Machine-learning estimates, not calculations

P42/mnm NiF2(110) on P63mc CdBr2(0001) was studied in ML-r²SCAN+rVV10, where its ideal work of separation (W_sep) equals 0.2 J/m^2.